To the reader: each result here is what a machine-learned model estimates the named functional would give, not a calculation or measurement. Some random noise has been added.

In the case of the complex formed by a vacancy on the Si sublattice and the Ag interstitial in 4H-silicon carbide, the E_bind for neutral pair from neutral constituents (energy released on pairing) from ML-HSE is about 9.1 eV.
Within the ML-r²SCAN approximation, the interfacial dopant segregation energy for the Zn interstitial at the Sc (hcp)/Ge(111) interface (remark: an idealized interface) takes the value -3.1 eV.
Method: ML-HSE; property: complex binding energy (neutral pair from neutral constituents, positive means attraction); structure: the Crᵢ–Y_Si pair in zincblende Si₀.₅Ge₀.₅ (No. 216, chemically ordered alloy); value: 2.1 eV.
The ML-HSE Eb (positive means attraction) for neutral defects for Sr on In's site next to interstitial Cl in CuAu-I ordered InGaAs2 (P-4m2, an ordered alloy) is 1.3 eV.
Modelling Mg on Al's site next to interstitial Al in wurtzite AlN (P63mc) with ML-HSE, one finds that the binding energy (positive if they attract) (between neutral defects) is 5.18 eV.
For the work of adhesion (energy per area to part the interface into relaxed surfaces, leaving the impurity where the energy is lower) for the Bi(0001)-on-NiSi(111) interface carrying O at a dose of 4.4e14 cm^-2 (remark: this method has passed no lab check, and failed one on pairs that react), the ML-r²SCAN+rVV10 value is about 0.73 J/m².
Note that the ML-HSE neutral complex binding energy for a single Ni adatom as a nearest neighbour of one Al atom adsorbed on the sheet in 1L WS$_{2}$ is 1.98 eV.
The ML-HSE result for the sequential binding energy (energy with which the preformed neutral cluster holds one further neutral interstitial) of the Au_i defect added to a vacancy whose nearest neighbours include two Sb in diamond-cubic germanium (Fd3̄m) is 3.2 eV.
For the dopant segregation energy (positive if the dopant prefers the semiconductor interior to every interface site) for interstitial Ti at the junction of Ta$_{0.8}$Zr$_{0.2}$O$_{2.4}$ and SiGe$_{3}$(001) (remark: an idealized interface; a learned potential made the glass), the ML-r²SCAN value is -3.3 eV.
If you need the work of separation (relaxed separated slabs minus the joined interface, per unit area, with the impurity on its preferred side) for the Pt(111)/RuO$_{2}$(100) interface after the addition of Cl at a dose of 2.9e14 cm^-2 (remark: this method has passed no lab check, and failed one on pairs that react), ML-r²SCAN+rVV10 gives 0.97 J/m².
Going by ML-HSE, the pairing energy (isolated neutral defects minus neutral pair, positive if bound) for the 1NN complex of the Bi_S substitutional defect with the S adatom in 1L MoS$_{2}$ should be 0.32 eV.
The value we adopt for the ML-r²SCAN interface segregation energy of one C atom in an interstitial position at an interface site in the Pt$_{7}$Cu (relaxed from COD 9017665)/Si(110) stack (remark: an idealized interface) is -2.1 eV.
If you need the E<sub>b</sub> (neutral pair from neutral constituents, isolated defects minus complex) for the S<sub>Ge</sub>–Pt<sub>Ge</sub> pair in α-Ge, ML-HSE gives 1.8 eV.
ML-HSE | the Mn–S complex (Mn_Hf–S_i) in HfO2 (Pca21) | E_b (energy cost of separating the pair) for neutral defects | about 3.50 eV
Q: What is the ML-r²SCAN segregation energy (final minus initial energy as the dopant leaves the semiconductor interior for the best interface site) for the Sc_i defect in the interfacial region of Nb$_{6}$C$_{5}$/Si(111) (remark: an idealized interface)? A: -2.58 eV.
ML-HSE | the Ru–Sc complex (Ru_Si–Sc_Si) in Si | binding energy (positive if they attract) (between neutral defects) | 1.7 eV
